crystal & space group & system & method & result \\
\hline
TiW₂AlC₂ & P6₃/mmc, no. 194 & C_W + W_C antisite pair, charge: 0 & ML-r2SCAN & formation energy of a close antisite pair 8.52 eV \\
CaZn₃TeS₃ & P3m1, no. 156 & - & ML-HSE06 & predicted energy gap 1.69 eV \\
Fe4O & Pm-3m & - & ML-r2SCAN & formation energy from the elements -0.35 eV atom⁻¹ \\
potassium in molybdenum at 550 K & - & - & ML-r2SCAN & free energy of grain boundary segregation -2.29 eV \\